Machine-learning estimates, not calculations

Compound  Method  Remark  W_sep [J/m^2]
Fm-3m LiF(100) on P42/ncm AuBr(001)  ML-estimated r²SCAN+rVV10  -  0.19
hexagonal TaGe2(0001)/TiSi2(001) (Cmcm)  ML-estimated r²SCAN+rVV10  -  2.91
rhombohedral MoB2(10-14)/orthorhombic TaIrTe4(001)  ML-estimated r²SCAN+rVV10  -  0.89
hexagonal CaP(10-10)/orthorhombic Bi2Al4O9(010)  ML-estimated r²SCAN+rVV10  -  1.54
hexagonal Os(0001)/orthorhombic Mo2C(111)  ML-estimated r²SCAN+rVV10  -  4.74
Fm-3m Co2FeAl(111) on I4/m Ga2Te5(100)  ML-estimated r²SCAN+rVV10  this method failed a lab check: work of separation  2.29
cubic CoSi2(110)/orthorhombic PtF4(010)  ML-estimated r²SCAN+rVV10  this method failed a lab check: work of separation  3.43
tetragonal YB4(110)/tetragonal CuGaS2(110)  ML-estimated r²SCAN+rVV10  this method failed a lab check: work of separation  1.7